ML-r2SCANh gives magnesium metatitanate in R-3 a formation energy of -3.28 eV per atom.
ML-r2SCAN+rVV10 predicts that RbCaScTe3 in Cmcm has a formation energy of -1.58 eV per atom.
ML-DFT (r2SCAN) gives LaCo3Zn9 in C2/m a formation energy of -0.14 eV per atom.
ML-DFT (r2SCAN) gives MgCuVO4F in C2/c a formation energy of -2.39 eV per atom.